Machine-learning estimates, not calculations

At the estimated HSE06 level, the La–vacancy pair (LaC–VC) in cubic diamond (carbon) shows a binding energy (positive if they attract) (between neutral defects) of 10 eV.
At the ML-predicted HSE06 level, Lu on the Ga site paired with Mg on the Ga site (LuGa–MgGa) in wurtzite gallium mononitride (P63mc, #186) shows a binding energy (positive if they attract) (Fermi level at the valence band's top) of 0.09 eV.
At the ML-predicted r²SCAN level, Mn_{i} diffusion in carborundum (SiC) (P63mc, #186) (4H, q=-1) shows a migration barrier of 2.37 eV.
According to ML-estimated HSE06, Ti on the Zn site paired with C in an interstitial position (Ti_{Zn}–C_{i}) in wurtzite zinc monoxide (P63mc, #186) has a binding energy (positive if they attract) (Fermi level at the valence band's top) of -1.88 eV.
According to ML-predicted HSE06, Te on the N site paired with a vacancy on the Al sublattice (TeN–VAl) in wurtzite aluminium nitride (remark: shallow levels aren't counted) has a transition level above valence band (+3/+2) of 0.96 eV.
According to ML-estimated HSE06, Be on Ga's site next to Br on As's site in zinc-blende GaAs (F-43m) has a binding energy (positive if they attract) (Fermi level at the valence band's top) of 0.84 eV.
At the estimated HSE06 level, Fe in an interstitial position paired with H in an interstitial position (Fe_{i}–H_{i}) in β-trisilicon tetranitride (remark: shallow levels aren't counted) shows a transition level above valence band (+2/+1) of 1.79 eV.
At the surrogate HSE06 level, Mo on the Hf site paired with Zr on the Hf site (MoHf–ZrHf) in m-hafnium dioxide (remark: shallow levels aren't counted) shows a transition level above valence band (+1/0) of 3.23 eV.